formula, symmetry, functional, remark, result
Ir(111) on SrO-terminated SrTiO₃(001), -, ML-r2SCAN+rVV10 with HSE06 band edges, -, n-type Schottky barrier height 1.84 eV
Ti2BeTa2, R-3m, ML-r²SCAN, -, E_f -0.01 eV per atom
amorphous Si21Ge8Se71, -, an ML model of a learned potential, -, mass density 3.30 g/cm³
TaVO₅(101) (Pnma) on top of HfO₂(100) (P4₂/nmc), -, ML-r2SCAN+rVV10, this method failed a lab check, separation work 1.20 J m⁻²